crystal	space group	case	functional	remark	valence band maximum below the vacuum level [eV]
CsHgSb (010)	Cmcm	-	ML-DFT-r2SCAN	-	2.59
Ba5In2Se8	Fmm2	(313) surface	ML-r2SCAN+rVV10	-	4.70
RhIn₃S₆ (101̄)	P2₁/m	-	ML-r2SCAN+rVV10	-	5.73
Cs₂InGaF₆ (111)	Fm3̄m	-	ML-r2SCAN+rVV10	-	5.02
C₁₈H₂₀Au₂N₈ (213̄0)	P6₃/m	-	ML-r2SCAN+rVV10	-	5.42
CuSbSe2	Pnma	(101) surface	ML-DFT-r2SCAN	-	4.73
SrYGe₂BiTe₆ (100)	P1̄	-	ML-r2SCAN+D4	-	4.92
Ba₄AsPO (130)	Cmcm	-	ML-DFT-r2SCAN	-	2.28
CuTa₂O₆ (100)	P2₁/c	-	ML-r2SCAN+U+rVV10	-	7.40
kotoite-type Mg₃(BO₃)₂ (011)	-	-	ML-DFT-r2SCAN	-	6.52
BaV₂WO₆ (100)	Amm2	-	ML-DFT-r2SCAN	-	1.63
Ba₃Sn₂As₄ (001)	C2/c	-	ML-r2SCAN+rVV10	-	3.79
RaBa₇Al₁₂O₂₄Se₂ (112̄0)	R3m	-	ML-DFT-r2SCAN	-	3.55
Lu₂NiTiO₆ (0001)	R3̄	-	ML-DFT-r2SCAN	-	5.23
LiHoTi2O6	Pmn21	(010) surface	ML-DFT-r2SCAN	4f levels left out	7.14
MgAl2GeAs4	I-42m	(102) surface	ML-DFT-r2SCAN	-	5.42